Machine-learning estimates, not calculations

Within surrogate r2SCAN+rVV10, Pm-3m TaIr3(100) on Pm-3m PrCd(100) is found to have a work of separation of 4.55 J/m². ruthenium(0001) with a Mo3B2(110) overlayer was studied in surrogate r2SCAN+rVV10, where its work of separation equals 5.7 J/m².